Estimates only: a machine-learned model predicted what each named method would give, and no value below is a calculation or measurement. Some random noise has been added.

The value we adopt for the ML-estimated HSE06 defect binding energy (pair and separate parts all uncharged, positive means bound) of Se substituting for Ge with the Ge monovacancy as its nearest neighbour in SiGe is about 2.6 eV.
The ML-estimated HSE06 data give the binding energy (energy released when two neutral defects form a neutral pair) for the Ge vacancy paired with one Au atom in an interstitial position at nearest-neighbour distance in SiGe (F-43m) as about 3.4 eV.
Turning to SiGe with O occupying one Ge site sitting right next to one Sc atom in an interstitial position, the ML-estimated HSE06 neutral-pair binding energy amounts to 2.4 eV.
Question: For a defect pair in SiGe (F-43m) with As occupying one Si site next to vanadium occupying one Ge site (remark: all defects neutral), what is the defect-pair binding energy in ML-estimated HSE06? Answer: about 1.1 eV.
Turning to Ge (Fd-3m) containing the O interstitial and substitutional H as nearest neighbours, the ML-estimated HSE06 complex binding energy (sum of the two neutral formation energies minus that of the neutral pair) amounts to 1.5 eV.
Estimated total binding energy (fully separated minus clustered, neutral charge states throughout) for the vacancy-centred Se2In2V cluster in germanium (ML-estimated HSE06): 6.1 eV.
The short answer is that the ML-estimated HSE06 defect-defect binding energy for germanium containing substitutional Be and the Mo interstitial as nearest neighbours (remark: all defects neutral) is 1.9 eV.
If you need the neutral-interstitial binding energy for an extra C atom between lattice sites trapped by the vacancy-centred Se2V cluster in germanium, ML-estimated HSE06 gives 2.16 eV.
This section concerns an extra vanadium atom between lattice sites held at a vacant site bordered by one Ga in substitutional positions in silicon (remark: all defects neutral), whose incremental interstitial binding energy in ML-estimated HSE06 is 2.9 eV.
Checked the ML-estimated HSE06 binding energy (drop in energy from two distant neutral defects to one neutral pair) for Pt at an interstitial site and an extra Zr atom between lattice sites on neighbouring sites in SiGe (F-43m) and got 1.2 eV.
ML-estimated HSE06 puts the binding energy of the added interstitial for the complex formed when the O interstitial joins a vacancy with three S on neighbouring lattice sites in Si (remark: all defects neutral) at 1.3 eV.
